Formula & Symmetry & Case & Method & Remark & Result \\
\hline
RbCa$_5$Ge$_9$O$_{24}$ & Cm & - & ML-hybrid DFT (HSE06) & - & predicted band gap 1.41 eV \\
CaCu$_3$Cr$_2$Ta$_2$O$_{12}$ & Pn$\bar{3}$ & neutral O monovacancy, O-rich conditions & ML-DFT (r2SCAN) & - & E$_{form}$ 4.27 eV \\
Cs$_3$NaW$_2$O$_8$ & P$\bar{3}$m1 & - & ML-DFT (r2SCAN) & - & hole effective mass 9.2 m_0 \\
MoSbO$_5$ & P$\bar{1}$ & - & ML-hybrid DFT (HSE06) & - & predicted band gap 2.04 eV \\
Mg$_2$ZnSeS$_2$ & Cmc2$_1$ & substitutional As impurity at the S site & ML-r²SCAN with HSE06 band edges & further charges may be stable & (0/1-) level relative to the valence band maximum 1.65 eV \\
LuCu6O8I & Fm-3m & - & ML-DFT (r2SCAN) & - & modulus of elasticity in shear 59 GPa \\
Zr2Ru3Sb2 & R3m & - & ML-DFT (r2SCAN) & - & formation enthalpy -0.73 eV/atom \\
arsenic (As) & R$\bar{3}$m & - & ML-HSE06 with spin-orbit coupling & - & predicted band gap 0.00 eV \\